# Values estimated by a neural network for known or invented materials (not simulated directly)

ML-r2SCAN run on Ti₂Ge₅ (P4/mbm, no. 127), neutral Ti vacancy defect (Vac_Ti), Ti-rich chemical potentials finished: unrelaxed formation energy = 2.61 eV
ML-r2SCAN run on Tl₂Mn₂Ti₄NaC₃ (Cmcm, no. 63), neutral Ti vacancy defect (Vac_Ti), Ti-rich chemical potentials finished: unrelaxed formation energy = 4.20 eV
ML-r2SCAN run on AgPt₃ (I4/mcm, no. 140), neutral Pt vacancy defect (Vac_Pt), Pt-rich chemical potentials finished: unrelaxed formation energy = 1.07 eV
ML-r2SCAN run on NiFe₂Te₂S₂ (Fd-3m, no. 227), neutral Ni vacancy defect (Vac_Ni), Ni-rich chemical potentials finished: unrelaxed formation energy = 0.86 eV
ML-r2SCAN run on Ag₂SrN₂ (I4/mmm, no. 139), neutral Ag vacancy defect (Vac_Ag), Ag-rich chemical potentials finished: unrelaxed formation energy = 0.79 eV
ML-r²SCAN+rVV10 run on Bi₂OS₂ (P4/nmm, no. 129), neutral S vacancy defect (Vac_S), S-rich chemical potentials finished: unrelaxed formation energy = 2.13 eV
ML-r2SCAN run on MoGdC₂ (Im-3m, no. 229), neutral C vacancy defect (Vac_C), C-rich chemical potentials finished: unrelaxed formation energy = 0.87 eV
ML-r2SCAN run on TaSc₄N₅ (Immm, no. 71), neutral Ta vacancy defect (Vac_Ta), Ta-rich chemical potentials finished: unrelaxed formation energy = 4.44 eV
ML-r2SCAN run on Cu2AlBTe4 (I-4), neutral Te vacancy, Te-rich finished: unrelaxed formation energy = 4.08 eV
ML-r2SCAN run on Al₂Ru₃Si₄ (Cmcm, no. 63), neutral Ru vacancy defect (Vac_Ru), Ru-rich chemical potentials finished: unrelaxed formation energy = 3.44 eV
ML-r2SCAN run on Y₅Bi₃S₁₂ (C2/m, no. 12), neutral S vacancy defect (Vac_S), S-rich chemical potentials finished: unrelaxed formation energy = 3.14 eV
ML-r2SCAN run on IrSb₄ (P3₁21, no. 152), neutral Ir vacancy defect (Vac_Ir), Ir-rich chemical potentials finished: unrelaxed formation energy = 2.82 eV
ML-r2SCAN run on SrBiO₄B (Pnma, no. 62), neutral O vacancy defect (Vac_O), O-rich chemical potentials finished: unrelaxed formation energy = 4.42 eV
ML-r2SCAN run on NiErC₂ (Amm2, no. 38), neutral Ni vacancy defect (Vac_Ni), Ni-rich chemical potentials finished: unrelaxed formation energy = 2.29 eV
ML-r²SCAN+rVV10 run on C₂H₆SrBr₈O₄ (C2/c, no. 15), neutral H vacancy defect (Vac_H), H-rich chemical potentials finished: unrelaxed formation energy = 2.93 eV
ML-r2SCAN run on SnAlCa (I4₁md, no. 109), neutral Sn vacancy defect (Vac_Sn), Sn-rich chemical potentials finished: unrelaxed formation energy = 1.98 eV